# Machine-learning estimates for known or invented materials (not calculations)

Formula  Space group  Case  Theory  Remark  Result
GaSb/In0.125Al0.375Ga0.5Sb on GaSb(001)  -  -  ML-HSE06 + spin-orbit coupling  this method failed a lab check  valence-band edge of GaSb above that of In0.125Al0.375Ga0.5Sb 0.12 eV
Al3Sc (111) coating on Si3N4 (10−10) (α-silicon nitride type)  -  -  ML-r2SCAN+rVV10 with HSE06 band edges  -  Φ_Bn 3.52 eV
tetragonal Mn1 O5 Sr2 Tl1  P4/mmm, No. 123  -  ML-r2SCAN+U+rVV10 and HSE06  -  ε_inf 4.61
orthorhombic Ag1 La2 Zn2  Pbam, No. 55  -  ML-r²SCAN  -  plasma frequency 2.79 eV
Pd on a H-terminated diamond (111) substrate  -  -  ML-r2SCAN with HSE06 band edges  this method failed a lab check  Φ_Bn 4.70 eV
hexagonal Cu5 Fe3 S15 Y15  P-6m2, No. 187  -  ML-r²SCAN  -  plasma frequency 1.48 eV
triclinic Ce1 Na2 Se4 Sr3 Te2  P-1, No. 2  -  ML-r2SCAN+rVV10  -  effective hole mass 1.61 mₑ
Si (100) covered by BaTe (100), fit 2  -  -  ML-r2SCAN+rVV10 with HSE06 band edges  -  valence-band edge of BaTe above that of Si -1.00 eV
CaSnO3–KNb0.75Ta0.25O3 heterointerface on a (001) SrTiO3 substrate  -  -  an ML model of a dielectric-dependent hybrid + spin-orbit coupling  this method failed a lab check  valence-band edge of CaSnO3 above that of KTa0.25Nb0.75O3 -0.67 eV
cubic strontium selenide  Fm-3m, No. 225  N substitutional on Se (N_Se)  ML-HSE  further charges may be stable  (1+/0) defect level above the top of the valence band 0.62 eV
Ca4CoMo6OsO20  P-1  -  ML-r2SCAN+U  without LO-TO splitting  highest Γ-point phonon frequency 752 cm^-1
LaSc2BiO6  R-3m  -  ML-r2SCAN+rVV10  -  electron effective mass m* 1.15 mₑ
amorphous SiO2–HfO2 dielectric stack whose thorium oxide interlayer contains 10.9×10¹⁴ cations per square centimetre  -  -  ML-r²SCAN  a learned potential made the glass; this method failed a lab check; the HfO2 is largely crystalline  threshold voltage shift -0.413 V
cubic Ga2 Pd1(100)  Fm-3m, No. 225  -  ML-r²SCAN  -  surface energy per unit area 1.14 J m⁻²
Mo (110) coating on Sr-terminated orthorhombic perovskite-structured SrSnO3 (010)  -  -  ML-r2SCAN+rVV10  this method failed a lab check  separation work 1.14 J m⁻²
tetragonal Ba1 Mg1 Te2(102)  I-42d, No. 122  -  ML-r²SCAN  -  E_ads(H) from r2SCAN 1.22 eV